an ML model of a dielectric-dependent hybrid + spin-orbit coupling gives KTa0.25Nb0.75O3/Ba0.5Sr0.5Sn0.25Ti0.75O3 on SrTiO3(001) (remark: this method failed a lab check) a conduction band discontinuity ΔEc (positive if higher in the second layer) of 0.66 eV. ML-r2SCAN meta-GGA predicts that PdIrCo3Ta2Mg in P6_3/mmc has a formation enthalpy of -0.26 eV atom⁻¹.